ML estimates (not first-principles results)

1. cubic Cu3Au(100) contact on hexagonal MoTe2(0001): ML-r²SCAN+rVV10 with HSE06 band edges (remark: this method failed a lab check) n-SBH 0.3 eV
2. Ca(111)/WO3(−101) interface: ML-r²SCAN+rVV10 (remark: this method failed a lab check) work of separation (WoS) 3.3 J/m^2
3. S-Te-Sb glass (20 at.% Te and 15 at.% Sb, balance S): ML-r²SCAN+rVV10 (remark: a learned potential made the glass) E_form 0.0 eV per atom
4. La3RhSi3(100) slab [C2/m, monoclinic]: ML-RPBE RPBE adsorption energy of CO -1.5 eV
5. SrNbPt3 [Pm-3m], (211) surface: ML-r²SCAN surface energy per unit area 1.0 J/m^2
6. ordered Au5Sb1.5As1.5(10-12) slab [P-62m, hexagonal]: ML-r²SCAN+rVV10 work function 4.8 eV
7. Ta(110) on LaPO4(010) (monazite structure): ML-r²SCAN+rVV10 with HSE06 band edges n-SBH 2.9 eV
8. DyCaPO [R-3m, rhombohedral]: ML-HSE06 electronic contribution to the dielectric constant 6.3
9. Zn2Cd2GePdO8(111) slab [Fddd, orthorhombic], from the bulk band edges: ML-r²SCAN ionization potential (IP) 5.6 eV
10. TiAl(101)/CaMoO4(112) interface: ML-r²SCAN+rVV10 with HSE06 band edges n-SBH 0.5 eV
11. AlAs1−xPx (x = 0.1875)/Al0.5625Ga0.4375As0.5625P0.4375 heterostructure, (001) orientation, at the in-plane lattice constant of GaP: ML-HSE06 + SOC (remark: this method failed a lab check) barrier height for electrons going from AlAs0.8125P0.1875 to Al0.5625Ga0.4375As0.5625P0.4375 0.2 eV
12. CuIr3 [I4/mmm]: ML-r²SCAN, quasi-harmonic to first order mean linear thermal expansion coefficient at 300 K from r2SCAN 8 ×10⁻⁶ K⁻¹